Within ML-r2SCAN+rVV10, glassy La–Y–O–N (21.3 at.% La, 20.5 at.% Y, 49.5 at.% O and 8.7 at.% N) (remark: a learned potential made the glass) is found to have a ρ of 5.63 g/cc.